Machine-learning estimates, not calculations

ML-predicted r²SCAN+rVV10 gives an Im-3m Na(100)/Fm-3m LiH(100) stack (remark: this method failed a lab check: work of separation) an interface separation energy of 0.18 J/m².
ML-predicted r²SCAN+rVV10 predicts that Fm-3m SnTe(110) on Fd-3m La2Zr2O7(110) has an interface separation energy of 0.47 J/m².
ML-predicted r²SCAN+rVV10 gives a P-3m1 PtTe2(0001)/P212121 BaSiO3(001) stack (remark: this method failed a lab check: work of separation) an interface separation energy of 0.33 J/m².
ML-predicted r²SCAN+rVV10 gives a P6222 NbGe2(10-11)/Pnma PbBr2(001) stack (remark: this method failed a lab check: work of separation) an interface separation energy of 0.68 J/m².
ML-predicted r²SCAN+rVV10 predicts that P21/m ZrTe3(001) on Im-3m Ta(100) has an interface separation energy of 2.6 J/m².
ML-predicted r²SCAN+rVV10 gives Pm-3m CuAu3(100) on F-43m GaN(100) (remark: this method failed a lab check: work of separation) an interface separation energy of 3.11 J/m².
ML-predicted r²SCAN+rVV10 predicts that a P63/mmc Nd(0001)/R-3m B6P(10-11) stack (remark: this method failed a lab check: work of separation) has an interface separation energy of 3.51 J/m².
ML-predicted r²SCAN+rVV10 predicts that a P63/mmc NiAs(10-10)/P63mc CdSe(11-20) stack (remark: this method failed a lab check: work of separation) has an interface separation energy of 0.45 J/m².
ML-predicted r²SCAN+rVV10 predicts that SrVO3(110) with a Sr(001) overlayer (remark: this method has passed no lab check, and failed one on pairs that react) has a work of interfacial separation per unit area of 1.61 J/m².
ML-predicted r²SCAN+rVV10 predicts that MgB2(10−11) with a Cr(110) overlayer (remark: this method has passed no lab check, and failed one on pairs that react) has a work of interfacial separation per unit area of 4.04 J/m².
ML-predicted r²SCAN+rVV10 gives a P63/mmc TiSe(10-10)/F-43m YPtSb(110) stack (remark: this method failed a lab check: work of separation) an interface separation energy of 1.57 J/m².
ML-predicted r²SCAN+rVV10 gives P4/nmm ZrSiSe(001) on Cmcm HfSi2(001) an interface separation energy of 0.85 J/m².
ML-predicted r²SCAN+rVV10 predicts that a Fm-3m Mg2Sn(110)/P3221 SiO2(10-11) stack has an interface separation energy of 2.21 J/m².
ML-predicted r²SCAN+rVV10 predicts that Fm-3m HoS(100) on P63/mmc La(0001) has an interface separation energy of 1.42 J/m².
ML-predicted r²SCAN+rVV10 predicts that P63/mmc PtSn(10-10) on P63/mmc Co(0001) has an interface separation energy of 2.54 J/m².
ML-predicted r²SCAN+rVV10 predicts that a Pm-3m YbPd(111)/I41/amd ThCl4(100) stack (remark: this method failed a lab check: work of separation) has an interface separation energy of 0.65 J/m².
ML-predicted r²SCAN+rVV10 gives an I4/mmm TiH2(101)/Cmc21 Mg2PN3(100) stack (remark: this method failed a lab check: work of separation) an interface separation energy of 1.25 J/m².
ML-predicted r²SCAN+rVV10 predicts that I4/mmm TiGa3(001) on Fm-3m Pt(100) has an interface separation energy of 4.8 J/m².
ML-predicted r²SCAN+rVV10 predicts that an Im-3m Li(100)/P-3m1 La2O2S(0001) stack (remark: this method failed a lab check: work of separation) has an interface separation energy of 0.9 J/m².
ML-predicted r²SCAN+rVV10 predicts that a Cmme Pb2OClF(010)/Pbcm CaNb2O4(100) stack has an interface separation energy of 0.67 J/m².
ML-predicted r²SCAN+rVV10 gives a P63/mmc Ru(0001)/Fd-3m LaRh2(100) stack an interface separation energy of 3.63 J/m².
ML-predicted r²SCAN+rVV10 gives a P6222 NbGe2(10-11)/P6/mmm BaAg5(11-21) stack an interface separation energy of 1.86 J/m².
ML-predicted r²SCAN+rVV10 gives a P4/mbm Hf3Si2(110)/F-43m BeSe(110) stack (remark: this method failed a lab check: work of separation) an interface separation energy of 2.07 J/m².
ML-predicted r²SCAN+rVV10 predicts that a Pmn21 WTe2(001)/Pm-3m NbO(100) stack has an interface separation energy of 1.41 J/m².
ML-predicted r²SCAN+rVV10 gives a Pm-3m NbRh3(110)/Fm-3m Ni(100) stack an interface separation energy of 4.28 J/m².
ML-predicted r²SCAN+rVV10 gives a Fd-3m Bi2Ru2O7(110)/I41/amd Sn(100) stack an interface separation energy of 1.54 J/m².
ML-predicted r²SCAN+rVV10 gives a Pm-3n Cr3Si(111)/Fd-3m Ti2C(111) stack an interface separation energy of 5.96 J/m².
ML-predicted r²SCAN+rVV10 predicts that an I4/mmm Ba2PbO4(001)/F-43m ZrCoBi(110) stack has an interface separation energy of 2.18 J/m².
ML-predicted r²SCAN+rVV10 predicts that a P6/mmm MgB2(10-11)/Fm-3m CaF2(110) stack (remark: this method failed a lab check: work of separation) has an interface separation energy of 0.66 J/m².
ML-predicted r²SCAN+rVV10 gives a P63/mmc Sr(10-11)/Pnma FeB(001) stack an interface separation energy of 1.95 J/m².
ML-predicted r²SCAN+rVV10 gives P63/mcm Sc5Si3(10-10) on F-43m AlAs(110) (remark: this method failed a lab check: work of separation) an interface separation energy of 2.09 J/m².
ML-predicted r²SCAN+rVV10 gives a Pbca ZnSb(100)/I41/a BaMoO4(001) stack an interface separation energy of 0.22 J/m².